Read every value below as a machine-learned estimate of what the stated method would give, not as a calculation or measurement. Some random noise has been added.

ML-HSE06 defect-pair binding energy (all species neutral, positive for attraction) for Bi at a site normally held by Ge paired with Mn at a site normally held by Ge at nearest-neighbour distance in Ge: 1.59 eV.
If you need the work of separation (relaxed, with the impurity staying on whichever surface gives the lower energy) for Fe(110) on B-ended aluminium diboride-type TiB2(0001) with 12.6 atoms/nm² of F between them (remark: this method has passed no lab check, and failed one on pairs that react), ML-r2SCAN+rVV10 gives about 0.98 J/m2.
The ML-HSE06 data give the binding energy (neutral pair relative to its separate neutral parts, positive if bound) for Li at an interstitial site and F substituting for As side by side in GaAs (F-43m) as 0.7 eV.
Q: What is the ML-r2SCAN work of separation (relaxed, with the impurity staying on whichever surface gives the lower energy) for an overlayer of Ru(0001) on O-ended delafossite-type PdCoO2(0001) with 2.1e14 atoms/cm² of N at the buried interface (remark: not checked against measurements)? A: 2.4 J/m².
What does ML-HSE06 give for the defect-pair binding energy (all species neutral, positive for attraction) of the first-neighbour pair formed by a single Ge vacancy and substitutional Ni on the Ge site in SiGe, ordered as zinc blende (the real alloy is random)? 0.0 eV.
Turning to a pair of adjacent defects in bulk 2H-WS2 comprising one Si atom in place of a host W atom and the Li_i defect, the ML-HSE06 binding energy (cost of moving the two defects far apart, all species neutral) amounts to 1.0 eV.
Within ML-r2SCAN, the segregation energy per atom (most stable interface position minus a position inside the semiconductor) for Sn substituting for Ge at the interface that Ge(110) forms with FeGe (remark: an idealized interface) comes to -0.29 eV.
The ML-r2SCAN+rVV10 value of the relaxed separation energy per unit area for the In(101)/anti-CdI2-type Ta2C(0001) stack with 9.3e14 atoms/cm² of C between the layers (remark: this method has passed no lab check, and failed one on pairs that react) is 1.59 J/m².
Estimated neutral-pair binding energy for an extra Pd atom between lattice sites in the first coordination shell of one Pd atom in an interstitial position in SiGe (ML-HSE06): 0.97 eV.
For Os(0001) on TiO2(100) (rutile structure) with 1.2e15 S atoms per square centimetre trapped beneath the film (remark: this method failed a lab check: a work of adhesion's change between two substrates), the ML-r2SCAN+rVV10 relaxed separation work is 0.5 J/m2.
Density functional theory with ML-HSE06 puts the binding energy (separated minus paired, all defects neutral) for the 1NN complex of an interstitial S atom with a single Mn atom replacing Ge in SiGe (F-43m) at 1.63 eV.
If ML-HSE06 is used for Si (Fd-3m) containing As substituting for Si and Sr substituting for Si as nearest neighbours, the resulting binding energy (neutral pair relative to its separate neutral parts, positive if bound) is about 1.41 eV.
In the case of the Gd3Si5 (AlB2 type with ordered vacancies)/SiGe(001) interface with a single Ga atom replacing Si (remark: an idealized interface), the segregation energy (negative when the best interface site is more stable than a site inside the semiconductor) from ML-r2SCAN is -0.72 eV.
For a single Zn atom replacing Si in the interfacial region of YSb (rock salt)/Si(001) (remark: an idealized interface), the segregation energy (negative when the best interface site is more stable than a site inside the semiconductor) expected from ML-r2SCAN is -1.9 eV.
For the 1NN complex of one Zn atom in place of a host Si atom with substitutional Sr on the Si site in SiGe, ordered as zinc blende (the real alloy is random), the ML-HSE06 binding energy (separated minus paired, all defects neutral) is about 1.30 eV.
[ML-r2SCAN] The interface segregation energy (referenced to the dopant inside the semiconductor, negative if the best interface site attracts it) for Be substituting for Ge at the Ge(001) face beneath a layer of LaZn5 (remark: an idealized interface) is -1.04 eV.
Within the ML-r2SCAN approximation, the work of separation (relaxed separated slabs minus the joined interface, per unit area, with the impurity on its preferred side) for NiAl(110) bonded to anti-CdI2-type Ta2C(01-12) with 2.9 atoms of B per square nanometre in between (remark: not checked against measurements) takes the value 3.1 J/m2.
ML-HSE06 | Pt at a site normally held by Si immediately neighbouring Ta at an interstitial site in Si (Fd-3m) | pair binding energy (energy of the isolated neutral defects minus that of the neutral pair) | about 1.9 eV
